Neural-network predictions for materials that may not exist

1. Cu₅AlO₄ in C2, No. 5, Al vacancy (V_Al) diffusion, ion charge: 2, path: the easiest: ML-HSE06 on a learned potential's paths E_mig 1.39 eV